Surrogate-model predictions

ML-hybrid DFT (HSE06) gives a complex of the oxygen self-interstitial and a boron-on-hafnium substitution (O_i–B_Hf) in o-HfO2 (Pca21, no. 29) a binding energy E_b for neutral pair from neutral constituents (positive if bound) of 1.36 eV.